All values below are estimates from a machine-learned model of what the named method would give, not calculations or measurements. Some random noise has been added.

As for an interstitial Ru atom at the boundary between Ge (100) and a film of PdGe (remark: an idealized interface), the segregation energy (final minus initial energy as the dopant leaves the semiconductor interior for the best interface site) with surrogate r2SCAN comes out at about -2.38 eV.
At the surrogate r2SCAN level, the interfacial segregation energy (energy at the preferred interface site, taking the semiconductor interior as zero) for Zn at an interstitial site located at the SiGe (100)/a-Y₂O₃ boundary (remark: an idealized interface; a learned potential made the glass) is about -1.7 eV.
Density functional theory with surrogate r2SCAN puts the segregation energy for one Be atom in place of a host Si atom at the interface between a-Lu₀.₈Ti₀.₂O₁.₆ and Si (100) (remark: an idealized interface; a learned potential made the glass) at -0.64 eV.
For an interface between Ca₂N (relaxed from COD 2200084) and Si (111) containing the Ti interstitial (remark: an idealized interface), the bulk-to-interface transfer energy (dopant energy at the best interface site minus that in the semiconductor) expected from surrogate r2SCAN is -0.9 eV.
System: one Cu atom in an interstitial position at the plane of contact between a-SnO₂ and Si (100) (remark: an idealized interface; a learned potential made the glass); functional: surrogate r2SCAN; dopant segregation energy (best interface site relative to the semiconductor interior, negative if the interface is preferred): -0.83 eV.
As for Gd₅Si₃ on Ge (111) with an extra Mo atom between lattice sites at the interface (remark: an idealized interface), the interfacial dopant segregation energy with surrogate r2SCAN comes out at -5.00 eV.
We consider Al occupying one Si site at the boundary between Si (110) and a film of ScNi₂Ga (remark: an idealized interface), for which the surrogate r2SCAN best-site segregation energy (interface minus semiconductor interior) is -1.39 eV.
For the segregation energy (final minus initial energy as the dopant leaves the semiconductor interior for the best interface site) for interstitial Ti at the interface that Si (100) forms with Pb (remark: an idealized interface), the surrogate r2SCAN value is about -0.57 eV.
Note on F at an interstitial site placed at the Ta₂C-on-Si (100) interface (remark: an idealized interface): segregation energy with surrogate r2SCAN is -1.4 eV.
